Estimates, from a fitted model

ML-estimated energy of formation [eV per atom]:
Mg0.8Zn0.2O (Fm-3m) is -2.85
Rb2TiH6 is -0.33
Sr4Ca2MnW2O13 is -2.93
KCuS2 is -0.70
WS2(VS3)2 is -0.68
Yb2Si4O11 is -3.38
Sb8H8W (C2/c) is 0.10
Cs2RbLuBr6 is -2.18
LuBr3 (lutetium bromide) is -2.12
Fe3N4 is 0.00
Rb2LiYCl6 is -2.46
BaO6 (barium ozonide) is -0.81
Ca2MgO4 is -2.83
FeAs5O14 is -1.43
Hf0.05Zr0.95O0.8 is -2.68
ScTi is -0.08
BeCu3 is -0.05
BaAlIr is -0.59
Pr0.7Nd0.3CoO2.985 is -2.56
Ca3Sb is -0.77
YFe is -0.05
Na2Bi is -0.44
Rb3Li2Re3NiO14 is -1.93
CaIn3 is -0.41
Cs4H4Mo5Se2S23 is -0.61
La3Ge is -0.56
RbSb2SeO3F5 is -2.00
Li3VSeO3 is -2.13
Ta2Fe is -0.10
ordered Cs2Si0.4Sn0.6F6 is -3.14
H8Ir6S5O28 is -1.12
Na2P is -0.50